Surrogate-model predictions

[estimated r2SCAN+rVV10] Fm-3m Co2MnSi(110) on Pnma Cr3C2(001): interfacial work of separation = 4.4 J/m2